Formula; Space group; Case; Method; Ionization energy [eV]
La(SO4)Cl; P21/c; (100) surface, from the bulk band edges; ML-r2SCAN meta-GGA; 8.67
CoSF; P2/m, No. 10; (10-1)-oriented surface, from the bulk band edges; ML-HSE06 hybrid DFT; 6.32
La6SeO12; R-3, No. 148; (21-34)-oriented surface, from the bulk band edges; ML-r2SCAN meta-GGA; 5.04
CoSbSe; Pbca, No. 61; (100)-oriented surface, from the bulk band edges; ML-r2SCAN meta-GGA; 5.08
LiBe3O2(BO3); P2_1, No. 4; (110)-oriented surface, from the bulk band edges; ML-HSE06 hybrid DFT; 7.98
Tl2Ag2SnTe4; Fmm2; (010) surface, from the bulk band edges; ML-HSE06 hybrid DFT; 4.62
Cs2CdTiMo4O16; P-1; (001) surface, from the bulk band edges; ML-r2SCAN meta-GGA; 6.52
MnTi4(VO4)6; R-3, No. 148; (01-12)-oriented surface, from the bulk band edges; ML-HSE06 hybrid DFT; 9.14
Na2SeI6; Fddd; (110) surface, from the bulk band edges; ML-r2SCAN+rVV10; 6.34
Sr3CaNb2O9; P-3m1; (0001) surface, from the bulk band edges; ML-r2SCAN meta-GGA; 3.17
YNaCd2Te4; I-42m, No. 121; (001)-oriented surface, from the bulk band edges; ML-r2SCAN+rVV10; 5.78
Sr2AlGaI2O12; P21; (001) surface, from the bulk band edges; ML-HSE06 hybrid DFT; 6.71
Mg2TeSe4; Pnma; (001) surface, from the bulk band edges; ML-HSE06 hybrid DFT; 5.92
K3BP2; C2/c; (110) surface, from the bulk band edges; ML-HSE06 hybrid DFT; 3.40
Cr3B7O13I boracite; -; (110)-oriented surface, from the bulk band edges; ML-HSE06 hybrid DFT; 6.68
MgIn2S4; Fd-3m, No. 227; (331)-oriented surface, from the bulk band edges; ML-r2SCAN meta-GGA; 6.91